Surrogate-model predictions

With surrogate HSE06, we obtain for diffusion of interstitial lutetium in ZnO (q = +3) a migration barrier of 1.14 eV.

Calculations on diffusion of interstitial titanium in tetragonal ZrO2 [P42/nmc] (q = +4) with ML-predicted HSE06 yield a migration barrier of 2.5 eV.

With ML-predicted r2SCAN, we obtain for N migration by the interstitial mechanism in SrTiO3 [I4/mcm] (tetragonal, charge +1) a migration barrier of 1.23 eV.

With surrogate r2SCAN, we obtain for diffusion of interstitial palladium in ZnTe (q = 0) a migration barrier of 0.37 eV.

With estimated r2SCAN, we obtain for diffusion of interstitial vanadium in diamond-cubic C [Fd-3m] (q = +2) a migration barrier of 2.41 eV.

With ML-predicted r2SCAN, we obtain for Cd migration by the vacancy mechanism in HfO2 [Pca21] (polar orthorhombic, on Hf's site, paired with a vacancy of Hf, charge -6) a migration barrier of 2.35 eV.

Calculations on diffusion of interstitial zinc in orthorhombic Si2N2O [Cmc21] (q = +1) with ML-predicted r2SCAN yield a migration barrier of 0.42 eV.

With estimated HSE06, we obtain for diffusion of interstitial platinum in AlN (q = +2) a migration barrier of 1.68 eV.

Calculations on diffusion of interstitial boron in MgO (q = +1) with ML-predicted HSE06 yield a migration barrier of 2.13 eV.

With ML-r2SCAN, we obtain for vacancy-mediated germanium diffusion on the silicon sublattice in fluorite-type NiSi2 [Fm-3m] a migration barrier of 1.78 eV.

With ML-r2SCAN, we obtain for vacancy-mediated manganese diffusion on the gallium sublattice in GaSb (q = +1) a migration barrier of 1.39 eV.

With ML-r2SCAN, we obtain for Zr migration by the vacancy mechanism in CaF2 [Fm-3m] (fluorite-type, on Ca's site, paired with a vacancy of Ca, charge -2) a migration barrier of 2.48 eV.

With ML-r2SCAN, we obtain for diffusion of interstitial silicon in cuprite Cu2O [Pn-3m] (q = +2) a migration barrier of 0.7 eV.

With ML-estimated r2SCAN, we obtain for vacancy-mediated titanium diffusion on the boron sublattice in zinc-blende BAs [F-43m] (q = -4) a migration barrier of 3.68 eV.

With surrogate HSE06, we obtain for diffusion of interstitial nitrogen in AlAs (q = -3) a migration barrier of 1.59 eV.

With estimated HSE06, we obtain for vanadium migration by the interstitial mechanism in La2O3 [P-3m1] (hexagonal, charge +1) a migration barrier of 1.22 eV.

With ML-HSE06, we obtain for La migration by the interstitial mechanism in WS2 [P63/mmc] (bulk 2H, charge +3) a migration barrier of 1.45 eV.

Calculations on diffusion of interstitial sulfur in zircon-type ZrSiO4 [I41/amd] (q = 0) with ML-predicted HSE06 yield a migration barrier of 0.52 eV.

With ML-r2SCAN, we obtain for Al migration by the interstitial mechanism in GeO2 [P3121] (α-quartz, charge -1) a migration barrier of 1.84 eV.

With ML-predicted HSE06, we obtain for vacancy-mediated strontium diffusion on the cadmium sublattice in CdTe (q = -2) a migration barrier of 1.43 eV.

Calculations on Pd migration by the interstitial mechanism in ZnS [F-43m] (zinc-blende, charge +1) with ML-predicted HSE06 yield a migration barrier of 0.32 eV.

With ML-predicted HSE06, we obtain for Co migration by the interstitial mechanism in Ga2O3 [C2/m] (β-phase, charge +2) a migration barrier of 0.38 eV.

Calculations on diffusion of interstitial niobium in 3C-SiC [F-43m] (q = +4) with ML-estimated r2SCAN yield a migration barrier of 2.61 eV.

Calculations on Mn migration by the interstitial mechanism in YOF [R-3m] (rhombohedral, charge +3) with ML-r2SCAN yield a migration barrier of 1.93 eV.

With estimated r2SCAN, we obtain for diffusion of interstitial vanadium in rhombohedral AlLaO3 [R-3c] (q = +1) a migration barrier of 1.48 eV.

Calculations on diffusion of interstitial lithium in ordered zinc-blende In0.5Ga0.5As [P-4m2] (q = +1) with ML-r2SCAN yield a migration barrier of 0.48 eV.

Calculations on As migration by the interstitial mechanism in SiO2 [P3221] (α-quartz, charge +3) with ML-estimated r2SCAN yield a migration barrier of 0.61 eV.

Calculations on vacancy-mediated fluorine diffusion on the arsenic sublattice in GaAs (q = +3) with ML-r2SCAN yield a migration barrier of 2.37 eV.

Calculations on vacancy-mediated yttrium diffusion on the scandium sublattice in bixbyite Sc2O3 [Ia-3] (q = -3) with ML-predicted HSE06 yield a migration barrier of 2.66 eV.

Calculations on diffusion of interstitial carbon in tetragonal SnO [P4/nmm] (q = 0) with ML-estimated r2SCAN yield a migration barrier of 1.38 eV.

Calculations on diffusion of interstitial tin in GaP (q = 0) with estimated r2SCAN yield a migration barrier of 0.88 eV.

With estimated HSE06, we obtain for diffusion of interstitial boron in β-Si3N4 [P63/m] (q = +3) a migration barrier of 0.72 eV.